Estimated by a model fitted to DFT

Crystal & Case & Theory & Reaction energy gain for In_Hf(0) + Li_Hf(+1) → In_Hf–Li_Hf(+1) [eV] \\
\hline
polar orthorhombic HfO2 & In at a Hf site next to Li at a Hf site & ML-estimated HSE06 & 0.92 \\